Provenance: each value below was estimated by a machine-learned model emulating the named method, and none was calculated or measured. Some random noise has been added.

This section concerns the Sb_O substitutional defect paired with one Mo atom in an interstitial position at nearest-neighbour distance in Cu2O (Pn-3m), whose neutral complex binding energy in estimated HSE06 is 1.5 eV.
The pair binding energy obtained with estimated HSE06 for Co at a site normally held by Hf directly beside interstitial Sc in polar orthorhombic HfO2 (remark: all defects neutral) is 7.32 eV.
Estimated neutral binding energy (referenced to the two isolated neutral defects, positive if pairing is favoured) for the 1NN complex of a single Co interstitial with the Cr-on-In substitution in InGaAs2 (estimated HSE06): 1.13 eV.
In estimated HSE06, the pair binding energy associated with substitutional Br on the O site immediately neighbouring Pd occupying one Mg site in MgO (Fm-3m) (remark: all defects neutral) is 2.5 eV.
Using estimated HSE06, we find that the pairwise binding energy for the 1NN complex of substitutional Al on the Ti site with a single S atom replacing O in tetragonal SrTiO3 (remark: all defects neutral) is 0.87 eV.
According to estimated HSE06, the pair stabilization energy (energy saved by combining two neutral defects into a neutral complex) for the nearest-neighbour configuration of substitutional vanadium on the Zn site and Sb at a site normally held by Zn in crystalline InGaZnO4, with Ga and Zn ordered in rows equals 0.6 eV.
Next is the 1NN complex of one Zn atom in an interstitial position with a single O interstitial in ZnS, where estimated HSE06 puts the binding energy (neutral pair relative to its separate neutral parts, positive if bound) at 3.24 eV.
For a pair of adjacent defects in rhombohedral LaAlO3 comprising an interstitial O atom and an empty La lattice site, the binding energy (neutral pair relative to its separate neutral parts, positive if bound) at the estimated HSE06 level of theory is 1.3 eV.
